# ML estimates for real and hypothetical materials (not simulated directly)

At the ML-DFT (r2SCAN) level, the In₂AsP(001)/Gd interface shows an interface energy of -3.58 J/m2. According to ML-DFT (r2SCAN), ScGa3 on SiGe(001) has an interface energy of 0.63 J/m2. At the ML-DFT (r2SCAN) level, the InAlP₂(001)/PdBi₂ interface shows an interface energy of 0.71 J/m2. At the ML-DFT (r2SCAN) level, the Ge(110)/Yb interface shows an interface energy of -1.87 J/m2. According to ML-DFT (r2SCAN), the InGaP₂(110)/TaPd₂ interface has an interface energy of 0.47 J/m2. According to ML-DFT (r2SCAN), the Ga₂AsP(110)/RuO₂ interface has an interface energy of -2.35 J/m2. According to ML-DFT (r2SCAN), the GaN(0001)/TiRe interface has an interface energy of 1.23 J/m2. At the ML-DFT (r2SCAN) level, ScNi2Ga on BP(110) shows an interface energy of 0.86 J/m2. According to ML-DFT (r2SCAN), the Si(111)/CaAg interface, with Ge segregation has an interface energy of -0.02 J/m2. At the ML-DFT (r2SCAN) level, Ni5Ga3 on Si(001), with segregated P shows an interface energy of 0.42 J/m2. According to ML-DFT (r2SCAN), the CdTe(001)/MoIr interface has an interface energy of 1.48 J/m2. At the ML-DFT (r2SCAN) level, the BeTe(110)/ZrZn₂ interface shows an interface energy of 0.44 J/m2. At the ML-DFT (r2SCAN) level, the N-terminated diamond(111)/Er₃Si₅ interface shows an interface energy of 3.31 J/m2. According to ML-DFT (r2SCAN), the CdS(10-10)/LaPt₅ interface has an interface energy of 0.30 J/m2. At the ML-DFT (r2SCAN) level, the H-terminated diamond(001)/ErSb interface shows an interface energy of 1.33 J/m2. According to ML-DFT (r2SCAN), the InAlP₂(001)/CuS₂ interface has an interface energy of -0.21 J/m2.